Rough figures, taken from calculations and perturbed at random

| compound | symmetry | case | method | result |
|---|---|---|---|---|
| alpha-Al2O3 | R-3c | Hf on Al's site next to La on Al's site | approximate HSE06 | transition level below conduction band (0/-1) 0.51 eV |
| hafnium oxide | Pca21, orthorhombic | F(O)–Ti(Hf) | approximate HSE06 | transition level above valence band (+1/0) 3.57 eV |
| 3C-silicon carbide | - | P(Si)–H(i) | approximate HSE06 | transition level below conduction band (+2/0) 1.23 eV |
| ordered Hf0.5Zr0.5O2 | Pc, monoclinic | Sc(Hf)–W(Hf), modeled as an ordered alloy | approximate HSE06 | binding energy (positive if they attract) (Sc_Hf(-1) + W_Hf(+2) → Sc_Hf–W_Hf(+1)) 0.41 eV |